Estimates, from a fitted model

Columns: ML-estimated band gap E_g [eV]; ML-estimated heat of formation [eV per atom]; ML-estimated Debye temperature [kelvins]
LiHoS2 3.5, -2.10, 312
K2Zn6S7 3.4, -1.12, 286
NaYSe4O10 4.5, -1.59, 279
V0.25P0.75Se2 1.3, -0.29, 157
Cd3(SBr)2 2.7, -0.87, 175
Sc0.06B0.94N 5.2, -1.32, 1037
Cd0.2Ga0.8Sb0.81Te0.19 0.77, -0.25, 236
K3LiGeO4 4.9, -2.05, 333
Tm2Ru2O7 0.70, -2.52, 457
TaAgCu2Se4 2.3, -0.53, 188
Y1.76Gd0.24O3 5.7, -3.93, 471
CdAsSe3 1.8, -0.31, 182
K2Hf10SeRu2O28 2.5, -3.02, 389
PbTe0.7S0.3 0.33, -0.40, 171
Ti4ZnCu3S12 0.45, -1.11, 353
SmInS3 1.7, -1.54, 274
Mo0.9Nb0.1S2 1.6, -0.98, 316
Na0.585Cu1.365Sn0.96Hg1.1Se4 0.9, -0.42, 182
K2HgSn3S8 2.3, -0.74, 185
Ca2GeTe4 0.9, -1.04, 174
LiCeS3 2.0, -1.77, 292
NaInS0.21Se1.79 2.5, -0.97, 222
KZr2Cl7 1.9, -2.09, 195
Nb3TbS6 0.73, -1.57, 367